Estimated by a model fitted to DFT

We ran ML-estimated HSE06 on Li on Zr's site next to interstitial H in HfZrO4 (space group Pc) (an ordered alloy) and found that its association energy for Li_{Zr}′′′ + H_{i}′ → (Li_{Zr}–H_{i})′′′′ (isolated defects minus complex) is 0.02 eV.